Estimates, from a fitted model

# ML-estimated fundamental band gap [eV]; ML-estimated Debye temperature [K]; ML-estimated bulk modulus [GPa]; ML-estimated volume per atom [Å³/atom]
RbV(GeO₃)₂ 2.52, 399, 78, 14.00
La₁.₉₄Sm₀.₀₆SeO₂ 3.68, 328, 94, 20.4
ZnHg₁.₅Cd₁.₅Se₂Cl₄ 2.46, 158, 31.1, 26.5
Cd₀.₅Zn₀.₉S₀.₁Se₀.₅ 1.26, 216, 53, 21.8
Zn₀.₀₁In₀.₉₉As₀.₉₅Se₀.₀₅ 0.57, 239, 58, 27.9
Ga₂SiGeS₆ 2.83, 267, 33.7, 22.1
EuHgSiSe₄ 2.16, 177, 37.1, 26.9
Ba3P2S8 3.44, 247, 37.3, 25.7
Gd₀.₃₉Sc₁.₆₁Se₃ 1.08, 276, 66, 23.7
AgPCoS4 2.06, 246, 37.5, 19.90
AlP₀.₀₉Sb₀.₉₁ 1.61, 303, 60, 28.0
NiH₂Se₀.₀₆S₁.₉₄ (space group P3̄m1) 1.66, 307, 29.9, 13.28
S2GeO3 4.37, 255, 15.7, 17.40
PrIn₅FeS₁₀ 1.28, 263, 63, 22.2
NdFe₃Se₀.₀₄S₅.₉₆ 0.48, 304, 57, 19.42
RbSmGeS4 3.14, 213, 25.8, 26.6
La₄Cu(SbS₅)₂ 1.73, 271, 58, 23.4
SrAl₄S₇ 4.10, 331, 39.9, 22.2
LaLuS₀.₂O₂.₈ 4.56, 378, 141, 15.43
CdAsS3 2.38, 219, 33.1, 22.6
Si0.87Ge0.13 1.02, 553, 92, 20.3
P₂ZnS₅ 2.71, 205, 17.6, 22.3
YNb₂.₇V₀.₃S₆ 0.59, 387, 95, 19.15
Ti3CuBi2O10 2.30, 399, 103, 12.12